Estimates from a network trained on simulations for possibly hypothetical materials (not simulated directly)

Cu2InAlS4 [I-42m], Tb on Cu's site
functional: ML-hybrid DFT (HSE06)
remark: further charges may be stable; 4f levels left out
(1+/0) CTL above the VBM: 1.44 eV

hafnium dioxide [Pbca, orthorhombic], V_{O}
functional: ML-hybrid DFT (HSE06)
remark: further charges may be stable
(1+/0) CTL above the VBM: 4.03 eV

AlSi₃C₃N [P3m1, trigonal], Alᵢ
functional: ML-r²SCAN with HSE06 band edges
remark: further charges may be stable
(1+/0) CTL above the VBM: 2.82 eV

strontium sulfate [Pnma, orthorhombic], N_{O}
functional: ML-r²SCAN with HSE06 band edges
remark: further charges may be stable
(1+/0) CTL above the VBM: 1.70 eV

AlK₃As₂ [P1̄, triclinic], Ge_{Al}
functional: ML-hybrid DFT (HSE06)
remark: further charges may be stable
(1+/0) CTL above the VBM: 0.94 eV

NASICON-type SrZr₄P₆O₂₄, Y_{Sr}
functional: ML-DD-RSH-CAM
remark: further charges may be stable
(1+/0) CTL above the VBM: 6.96 eV

Cs2S3 [Cmc21], O on S's site
functional: ML-hybrid DFT (HSE06)
remark: further charges may be stable
(1+/0) CTL above the VBM: 0.46 eV

Sn₂Mg₇Sb₂ [Fd3̄m, cubic], V_{Sb}
functional: ML-DD-RSH-CAM
remark: further charges may be stable
(1+/0) CTL above the VBM: 0.50 eV

InOF [Pmmn], interstitial In
functional: ML-DD-RSH-CAM
remark: further charges may be stable
(1+/0) CTL above the VBM: 5.00 eV

Li₈As₂Se [I4₁md, tetragonal], Se_{As}
functional: ML-r²SCAN with HSE06 band edges
remark: further charges may be stable
(1+/0) CTL above the VBM: 2.10 eV

rubidium hydride [Fm3̄m, cubic], Ba_{Rb}
functional: ML-r²SCAN+rVV10 with HSE06 band edges
remark: further charges may be stable
(1+/0) CTL above the VBM: 3.71 eV

GeSb₆Te₉P₂ [C2/m, monoclinic], Cr_{Sb}
functional: ML-r²SCAN+rVV10 with HSE06 band edges
remark: further charges may be stable
(1+/0) CTL above the VBM: 0.01 eV